compound & symmetry & method & remark & result \\
\hline
Re(0001) in contact with BeAl$_{2}$O$_{4}$(101) & - & ML-r²SCAN+rVV10 & this method failed a lab check & work of separation 1.49 J m-2 \\
amorphous BiInLiO$_{x}$N$_{y}$ (Bi:In:Li = 55:28:17, O:N = 48:52) & - & ML-r²SCAN+rVV10 & a learned potential made the glass & Young's modulus (Y) 52.7 GPa \\
ZrN(100) (Fm$\bar{3}$m) contact to SiB$_{3}$(010) (Imma) & - & ML-r²SCAN+rVV10 with HSE06 band edges & this method failed a lab check & Schottky barrier Φ$_{n}$ 1.03 eV \\
Cs$_{3}$HTe & Pm$\bar{3}$m, no. 221 & ML-r²SCAN & - & enthalpy of formation -0.88 eV/atom \\